These calculated values have been blurred a little, so none is exact

Calculations on a Si dopant on a Hf site complexed with a Ca dopant on a Hf site (SiHf–CaHf) in monoclinic hafnium dioxide with approximate HSE06 (remark: some electrons of Ca_Hf–Si_Hf(-4) may be the host's own; Ca_Hf–Si_Hf(-4) may not be converged; some electrons of Si_Hf(-2) may be the host's own) yield an E_bind (positive if bound) for (Ca_Hf-Si_Hf)′′′′ from Ca_Hf′′ + Si_Hf′′ of -0.24 eV.
With approximate HSE06, we obtain for a B dopant on a Si site complexed with an Al dopant on a Si site (BSi–AlSi) in 3C-silicon carbide in F-43m an E_bind (positive if bound) for Fermi level at the conduction band minimum of -0.13 eV.